* junction between Al0.5625Ga0.4375Sb and Ga0.125Al0.875As0.125Sb0.875 on a (001) InAs0.9375P0.0625 substrate: ML-HSE06 + spin-orbit coupling (remark: this method failed a lab check) hole barrier from the first layer into the second 0.2 eV
* trigonal ErZnF6 (P312, #149): ML-r2SCAN+U bulk modulus 62 GPa
* triclinic K2LiBiSI4 (P1, #1): ML-HSE06 hybrid DFT predicted band gap 2.9 eV
* cubic AcAl5S8 (F-43m, #216): ML-r2SCAN meta-GGA (remark: without LO-TO splitting) top optical phonon 434 cm-1
* Pt3Sn(111)/B2O3(01−11): ML-r2SCAN+rVV10 with HSE06 band edges electron barrier 3.8 eV
* ScNi/ZnTe(001) Schottky contact: ML-r2SCAN meta-GGA interface energy -0.1 J/m²
* SbTe glass (atomic ratio Sb:Te = 9:91): ML-r2SCAN+D3 (remark: a learned potential made the glass) predicted gap without tail states 0.9 eV
* cubic CdSe(110) grown on NaF(100): ML-r2SCAN+rVV10 (remark: this method failed a lab check) work of separation 0.2 J/m²
* Pt2TaGa (P63/mmc), (0001) surface: ML-r2SCAN meta-GGA adsorption energy of H by r2SCAN -0.5 eV
* CoSn2 (I4/mcm), Co and Sn on each other's sites, charge: 0: ML-r2SCAN meta-GGA energy to exchange two nearby atoms 2.7 eV
* orthorhombic Ca3PbS4 (Pmmm, #47): ML-r2SCAN meta-GGA (remark: without LO-TO splitting) top optical phonon 265 cm-1
* tetragonal ordered Sr0.2Ca0.8Te (I4/mmm, #139): ML-r2SCAN+rVV10 (remark: without LO-TO splitting) top optical phonon 206 cm-1